Neural-network predictions for real and hypothetical materials.

ML-r2SCAN+rVV10 run on P213 CoSi(100) on Fm-3m AcH2(110) finished: Φ(CoSi) − Φ(AcH₂) = 2.8 eV